Compound & Space group & Theory & Electron DOS effective mass [m₀] \\
\hline
BaNiO2 & Pnma & ML-r2SCAN & 7 \\
Ba3Pa2O8 & R-3m & ML-r2SCAN & 9 \\
NbLaO4 & Pna21 & ML-r2SCAN & 4 \\
RbCa2ReN4 & P21/m & ML-r2SCAN & 1.5 \\
CaSeSO6F2 & I4/mmm & ML-r²SCAN+rVV10 & 3 \\
C32H18F4 & P-1 & ML-r²SCAN+rVV10 & 5 \\
KSi12B12H36C2N13 & P-1 & ML-r²SCAN+rVV10 & 4 \\
Cs$_{3}$BiF$_{6}$ & #128 & ML-r2SCAN & 2.4 \\